All values below are estimates from a machine-learned model of what the named method would give, not calculations or measurements. Some random noise has been added.

Estimated pairing energy (isolated neutral defects minus neutral pair, positive if bound) for the 1NN complex of interstitial Cr with substitutional Ga on the Ge site in SiGe (ML-estimated HSE06): 1.1 eV.
If you need the binding energy (drop in energy from two distant neutral defects to one neutral pair) for a single Co atom replacing Si immediately neighbouring the W_Ge substitutional defect in SiGe, ordered as zinc blende (the real alloy is random), ML-estimated HSE06 gives 1.5 eV.
Note on interstitial vanadium attached to a vacancy whose nearest neighbours include two Zn in Ge: attachment energy (one extra neutral interstitial joining a neutral cluster, positive if bound) with ML-estimated HSE06 is 2.2 eV.
Within the ML-estimated HSE06 approximation, the capture energy (drop in energy on adding one neutral interstitial to the neutral cluster) for Au at an interstitial site held at a cluster of two Ga substituted next to a vacancy in Ge takes the value about 4.58 eV.
When the In4V complex in germanium after capturing one Co atom in an interstitial position is treated with ML-estimated HSE06, the sequential binding energy (energy with which the preformed neutral cluster holds one further neutral interstitial) is 1.1 eV.
Evaluating the neutral complex binding energy for Mg substituting for Si in the first coordination shell of the C_Ge substitutional defect in SiGe (F-43m) with ML-estimated HSE06 gives 1.2 eV.
The defect-defect binding energy that ML-estimated HSE06 assigns to a single La atom replacing Si next to a substitutional O atom in silicon (remark: all defects neutral) is 3.8 eV.
The total complex binding energy (summed formation energies of the neutral constituents minus that of the neutral cluster) that ML-estimated HSE06 assigns to a single Bi4V defect in Si is 6.9 eV.
Evaluating the neutral complex binding energy for substitutional P on the Si site and the Fe_Ge substitutional defect side by side in SiGe with ML-estimated HSE06 gives 2.19 eV.
The ML-estimated HSE06 data give the binding energy (neutral pair relative to its separate neutral parts, positive if bound) for Mo on a host lattice site with a single Ru interstitial as its nearest neighbour in silicon as 2.1 eV.
What does ML-estimated HSE06 give for the incremental interstitial binding energy of the dopant-decorated vacancy SV in germanium with H at an interstitial site attached (remark: all defects neutral)? about 2.0 eV.
The table lists the ML-estimated HSE06 interstitial-to-cluster binding energy for the defect in Si (Fd-3m) made by adding an interstitial Ag atom to the vacancy-dopant cluster Sb4V (remark: all defects neutral) as 1.9 eV.
ML-estimated HSE06 puts the interstitial binding energy (relative to the existing neutral cluster and a distant neutral interstitial, positive if bound) for a vacant site bordered by three Ge in substitutional positions in Si after capturing an extra Cl atom between lattice sites at about 3.74 eV.
Note on the 1NN complex of Au at a site normally held by Ge with the Ru interstitial in SiGe: pair stabilization energy (energy saved by combining two neutral defects into a neutral complex) with ML-estimated HSE06 is about 1.2 eV.
In the ML-estimated HSE06 description of a dopant-vacancy complex of composition S2SeV in Si (remark: all defects neutral), the total vacancy-dopant binding energy is about 8.2 eV.
What does ML-estimated HSE06 give for the pair stabilization energy (energy saved by combining two neutral defects into a neutral complex) of Ge (Fd-3m) containing substitutional Co on the Ge site and one Cd atom in place of a host Ge atom as nearest neighbours? about 0.2 eV.
At the ML-estimated HSE06 level, the association energy (energy released on pairing, with all species neutral) for the first-neighbour pair formed by an interstitial Al atom and the Br-on-Ge substitution in Ge (Fd-3m) is 3.2 eV.
In this work, the association energy (energy released on pairing, with all species neutral) for the nearest-neighbour pair of a single Na interstitial and the Zr interstitial in SiGe, ordered as zinc blende (the real alloy is random) at the ML-estimated HSE06 level is 0.8 eV.
